However they are worded, all statements below give machine-learned estimates of the named method's results, not calculations or measurements. Some random noise has been added.

Checked the ML-predicted DFT (r2SCAN) interface segregation energy (referenced to the dopant inside the semiconductor, negative if the best interface site attracts it) for the S_Si substitutional defect where NbO (relaxed from COD 1010410) meets Si(111) (remark: an idealized interface) and got -3.0 eV.
Method: ML-predicted DFT (r2SCAN); property: segregation energy (minimum dopant energy over interface sites minus its energy within the semiconductor); structure: one Mn atom in an interstitial position at the Mo$_3$Si/SiGe(110) interface (remark: an idealized interface); value: -2.8 eV.
The ML-predicted DFT (r2SCAN) dopant segregation energy (positive if the dopant prefers the semiconductor interior to every interface site) for Ru at an interstitial site at the interface of Si(111) with an overlayer of Al (remark: an idealized interface) is -2.62 eV.
For the binding energy E$_{b}$ (positive if bound) for neutral defects for platinum at a substitutional site next to a niobium interstitial in α-germanium, the ML-predicted hybrid DFT (HSE06) value is about 1.5 eV.
Method: ML-predicted hybrid DFT (HSE06); property: complex binding energy (neutral pair from neutral constituents, > 0 is attractive); structure: a complex of a manganese-for-silicon substitution and an yttrium-for-silicon substitution in zinc-blende Si0.5Ge0.5 (ordered mixed crystal); value: 1.16 eV.
The ML-predicted hybrid DFT (HSE06) data give the binding energy (drop in energy from two distant neutral defects to one neutral pair) for Sn on the Te sublattice immediately neighbouring Si at a site normally held by Mo in single-layer MoTe$_2$ as about 1.3 eV.
For an overlayer of Ag(111) on TaN-terminated Ta$_2$N(-12-11) with H impurities at 1.1e15 cm⁻² at the buried interface (remark: not checked against measurements), the relaxed adhesion energy (work per area to split the interface, minimized over which surface keeps the impurity) at the ML-predicted DFT (r2SCAN) level of theory is 0.87 J m-2.
For a system consisting of the (Br_{Ge}–Hf_{Si}) defect complex in zinc-blende SiGe (F-43m, ordered alloy), the ML-predicted hybrid DFT (HSE06) pairing energy for neutral pair from neutral constituents (isolated defects minus complex) is about 2.4 eV.
For a complex of magnesium at the hafnium position and titanium at an interstitial site in ferroelectric orthorhombic hafnium dioxide, the association energy (> 0 is attractive) for neutral pair from neutral constituents expected from ML-predicted hybrid DFT (HSE06) is 7.0 eV.
According to ML-predicted hybrid DFT (HSE06), the pair binding energy for neutral pair from neutral constituents (energy cost of separating the pair) for the lanthanum–fluorine complex (La_C–F_C) in diamond (C) equals 7.57 eV.
